Estimates, from a fitted model

Columns: ML-estimated lattice constant a [Å]; ML-estimated melting point T_m [kelvin]
NaBCrAs₂O₁₁ (P6₁22, hexagonal): 7.78 840
Sr6Er2Ti4O17 (P63/mmc): 5.487 2200
Dy₃Sn₁₀Si₄Ni₂₉ (P4/nmm, tetragonal): 7.92 1500
CeRh₂P₁.₉Ge₀.₁ (I4/mmm, tetragonal): 4.441 1800
EuAg4P2 (R-3m): 4.504 1100
DyRuIn5 (P4/mmm): 4.586 1400
TbGe₂Pt₂ (I4/mmm, tetragonal): 4.284 1700
Ba₀.₃₀₇Nd₀.₆₅₇₄Bi₀.₀₃₄₆Ti₁.₀₁O₂.₉₅ (Pm-3m, cubic): 4.096 2100
MnHfCa₂O₆ (Fm-3m, cubic): 7.81 2300
Co₁₀PrGd (P6/mmm, hexagonal): 6.63 1600
La0.39Ce0.61O1.915 (Fm-3m): 5.489 2700
ZnSnF4 (P4/nmm): 4.847 740
Co₁₇Ca₂ (P6₃/mmc, hexagonal): 7.88 1500
Y₅Si₁.₇Sb₁.₃ (P6₃/mcm, hexagonal): 8.60 2100
MnP₆Os (Im-3, cubic): 7.33 1500
Ni₂TlNdSr₂O₇ (P4/mmm, tetragonal): 3.761 1700
NiGeAu2 (Fm-3m): 5.972 930
Co₂La₃B₂N₃ (I4/mmm, tetragonal): 3.726 1800
Nb3Pt7 (I-43m): 4.166 2000
Sr₂CrS₂Cu₂Se₂ (I4/mmm, tetragonal): 4.405 1400
CsO₃ (I4/mcm, tetragonal): 7.23 580
SmB₂As₃ (P6/mmm, hexagonal): 6.136 1600
LaAgTe₂ (R-3m, rhombohedral): 5.694 1400
Pt₄PrP₁₂ (Im-3, cubic): 8.75 1600
MnPRu₂ (Fm-3m, cubic): 6.277 1800
Ba3NiBi2O9 (P63/mmc): 5.589 1600
NiGeAs₂ (Im-3, cubic): 7.46 940
V₄Li₂SrO₁₂ (P4/mmm, tetragonal): 8.90 1100
Y₀.₅₅Lu₀.₄₅MnO₃ (P6₃cm, hexagonal): 6.107 2100
NdCdSn (P-62m): 5.836 1500
In₈La₂C (P4/mmm, tetragonal): 4.846 1200
Tl₃As₅O₁₄ (P31m, trigonal): 8.36 980